Machine-learning estimates for materials that may not exist (not first-principles results):

Cs10Zr2Sc6O5 (P-1) | ML-r²SCAN (remark: without LO-TO splitting) | highest zone-center phonon frequency: 573 cm-1
cubic YAl<sub>3</sub>N<sub>4</sub> (#221) | ML-r²SCAN (remark: without LO-TO splitting) | highest zone-center phonon frequency: 689 cm-1
monoclinic Fe<sub>2</sub>MoPdS<sub>2</sub>O<sub>14</sub> (#15) | ML-r2SCAN+U+rVV10 (remark: without LO-TO splitting) | highest zone-center phonon frequency: 1191 cm-1
monoclinic MgIn<sub>4</sub>SnGeSe<sub>10</sub> (#8) | ML-r²SCAN (remark: without LO-TO splitting) | highest zone-center phonon frequency: 262 cm-1
orthorhombic CaCdOS (#36) | ML-r²SCAN (remark: without LO-TO splitting) | highest zone-center phonon frequency: 501 cm-1
orthorhombic CsNb<sub>8</sub>O<sub>12</sub>(NbF<sub>6</sub>) (#47) | ML-HSE (remark: without LO-TO splitting) | highest zone-center phonon frequency: 793 cm-1
podlesnoite (BaCa<sub>2</sub>(CO<sub>3</sub>)<sub>2</sub>F<sub>2</sub>) | ML-HSE (remark: without LO-TO splitting) | highest zone-center phonon frequency: 1564 cm-1
monoclinic lanthanum disulfide (#14) | ML-r²SCAN (remark: without LO-TO splitting) | highest zone-center phonon frequency: 400 cm-1
tetragonal La<sub>3</sub>AsP<sub>2</sub>O<sub>12</sub> (#141) | ML-HSE (remark: without LO-TO splitting) | highest zone-center phonon frequency: 1085 cm-1
triclinic K<sub>2</sub>Rb<sub>2</sub>SrNp<sub>3</sub>O<sub>12</sub> (#2) | ML-r²SCAN (remark: without LO-TO splitting) | highest zone-center phonon frequency: 765 cm-1
cubic Rb<sub>2</sub>NaCeF<sub>6</sub> (#225) | ML-r2SCAN+U (remark: without LO-TO splitting) | highest zone-center phonon frequency: 459 cm-1
tetragonal Cs<sub>6</sub>GeO<sub>4</sub>(SeO<sub>4</sub>) (#141) | ML-r²SCAN (remark: without LO-TO splitting) | highest zone-center phonon frequency: 879 cm-1
Li4Ca2MgSn2N6 (C2/m) | ML-r²SCAN (remark: without LO-TO splitting) | highest zone-center phonon frequency: 634 cm-1
monoclinic C<sub>7</sub>H<sub>11</sub>NO<sub>3</sub>S (#9) | ML-r2SCAN+rVV10 (remark: without LO-TO splitting) | highest zone-center phonon frequency: 3229 cm-1
tetragonal ordered Hg<sub>0.75</sub>Cd<sub>0.25</sub>Se (#121) | ML-r2SCAN+rVV10 (remark: without LO-TO splitting) | highest zone-center phonon frequency: 186 cm-1
cubic BaCd<sub>7</sub>Ga<sub>4</sub>Nb<sub>4</sub>O<sub>24</sub> (#215) | ML-PBE0 (remark: without LO-TO splitting) | highest zone-center phonon frequency: 821 cm-1
tetragonal Cs<sub>2</sub>LaCl<sub>5</sub> (#130) | ML-r2SCAN+rVV10 (remark: without LO-TO splitting) | highest zone-center phonon frequency: 255 cm-1
Ca4LaO(HoO3)3 (Cm) | ML-r²SCAN (remark: without LO-TO splitting) | highest zone-center phonon frequency: 604 cm-1
tetragonal LiMg<sub>4</sub>Zn<sub>2</sub>AlO<sub>8</sub> (#139) | ML-r²SCAN (remark: without LO-TO splitting) | highest zone-center phonon frequency: 667 cm-1
triclinic FeTaTe<sub>2</sub> (#1) | ML-r2SCAN+rVV10 (remark: without LO-TO splitting) | highest zone-center phonon frequency: 271 cm-1
Rb2NpCl6 (Fm-3m) | ML-r2SCAN+rVV10 (remark: without LO-TO splitting) | highest zone-center phonon frequency: 301 cm-1
monoclinic CsIn<sub>4</sub>Ga<sub>3</sub>Sb<sub>5</sub>As<sub>3</sub> (#4) | ML-r2SCAN+rVV10 (remark: without LO-TO splitting) | highest zone-center phonon frequency: 237 cm-1
Mg2ZnCdSe2S2 (R3m) | ML-r²SCAN (remark: without LO-TO splitting) | highest zone-center phonon frequency: 349 cm-1
La2FeMoO6 (P21/c) | ML-r²SCAN (remark: without LO-TO splitting) | highest zone-center phonon frequency: 649 cm-1